Compound & Symmetry & Case & Functional & Remark & Result \\
\hline
amorphous La₀.₅₃Ta₀.₄₇O₁.₉₇ & - & - & ML-r2SCAN+rVV10 & a learned potential made the glass & Young's modulus 85 GPa \\
amorphous SiPOxNy (Si:P = 77:23, O:N = 51:49) & - & - & ML-r2SCAN with HSE06's shift & a learned potential made the glass; this method failed a lab check & predicted Tauc band gap 5.20 eV \\
Cu4ZnS4 & I-42m & - & ML-r2SCAN meta-GGA & - & predicted band-gap energy 0.00 eV \\
tetragonal Fe₂NiInN & P4/mmm & (001) surface plane & an ML model of the study of adsorption in HSE06+D4 (starting from r2SCAN's structures) & - & HSE06-D4 adsorption energy of CO -1.67 eV \\
orthorhombic Li₄Al₂Ge₅Nb₄O₂₅ & Cmc2₁ & - & ML-r2SCAN meta-GGA & - & ε(0) 17.3 \\
Ra2TaWN5 & Cmc21 & - & ML-r2SCAN meta-GGA & without LO-TO splitting & highest phonon wavenumber at q = 0 (without LO–TO splitting) 975 cm-1 \\
In0.4375Ga0.5625As0.6875Sb0.3125/Cd0.8125Mg0.1875Te on CdSe0.5625Te0.4375(110) & - & - & ML-HSE06 + spin-orbit coupling & this method failed a lab check & conduction-band offset (Cd₀.₈₁₂₅Mg₀.₁₈₇₅Te minus In₀.₄₃₇₅Ga₀.₅₆₂₅As₀.₆₈₇₅Sb₀.₃₁₂₅) 1.26 eV \\
DyTaN2S & P3m1 & - & ML-r2SCAN meta-GGA & - & E_f -1.74 eV atom⁻¹ \\
tetragonal Ti₃Ru₂ & P4/mmm & - & ML-r2SCAN meta-GGA & - & plasma energy 3.56 eV \\
TaPtAl & F-43m & - & ML-r2SCAN meta-GGA & without LO-TO splitting & highest phonon wavenumber at q = 0 (without LO–TO splitting) 303 cm-1 \\
Si0.09375Ge0.90625/Si0.96875Sn0.03125 on GaAs(110) & - & - & ML-HSE06 + spin-orbit coupling & this method failed a lab check & valence-band offset (Si₀.₀₉₃₇₅Ge₀.₉₀₆₂₅ minus Si₀.₉₆₈₇₅Sn₀.₀₃₁₂₅) 0.48 eV \\
NbLa gate on amorphous HfO₂ & - & - & ML-r2SCAN meta-GGA & a learned potential made the glass & W_sep (unrelaxed) 2.85 J/m2 \\
In₀.₅₆₂₅Al₀.₄₃₇₅As₀.₃₇₅P₀.₆₂₅/GaAs heterojunction on GaAs(001) & - & - & ML-HSE06 + spin-orbit coupling & this method failed a lab check & conduction-band offset (GaAs minus In₀.₅₆₂₅Al₀.₄₃₇₅As₀.₃₇₅P₀.₆₂₅) -0.25 eV \\
amorphous As58Mg34Y8 oxide & - & - & ML-r2SCAN meta-GGA & a learned potential made the glass & ΔE_form -2.40 eV atom⁻¹ \\
trigonal MnBi₄C₂S₂O₂ & P3 & - & ML-r2SCAN meta-GGA & - & plasma energy 2.13 eV \\
R-3m RbDyO2(10-11) on Pnnm FeSe2(101) & - & - & ML-r2SCAN+rVV10 & this method failed a lab check & work of separation W_sep 0.58 J/m2 \\